Learned estimates of DFT results for materials that may not exist (not calculations):

| crystal | space group | system | theory | remark | result |
|---|---|---|---|---|---|
| lutetium disilicate | C2/c | - | ML-r²SCAN+rVV10 | - | lattice contribution to the thermal conductivity at 300 K (directional average, single isotope per element, r2SCAN + BTE) 7.3 W m-1 K-1 |
| junction between In0.9375Ga0.0625As0.5625P0.4375 and GaAs0.625Sb0.375, coherently strained to (001)-oriented In0.4375Al0.5625As | - | - | ML-HSE06 with spin–orbit coupling | this method failed a lab check | valence band offset ΔE_v (positive if lower in GaAs0.625Sb0.375) -0.41 eV |
| Bi6Fe4O15 | P1 | (1-10) surface | ML-r²SCAN+U | - | E_vac − E_VBM 5.19 eV |
| NbC on Ga2AsP(001) | - | - | ML-DFT (r2SCAN) | - | interfacial energy γ 0.74 J m⁻² |